Surrogate-model predictions

{"formula": "spinel ZnCr2O4(100)/cubic BaSnO3(110)", "xc": "surrogate r²SCAN+rVV10", "work of separation [J/m^2]": 2.1}
{"formula": "Ba(110) deposited on LiAlO2(100)", "xc": "surrogate r²SCAN+rVV10", "remark": "this method failed a lab check: a work of adhesion's change between two substrates", "work of separation [J/m^2]": 0.35}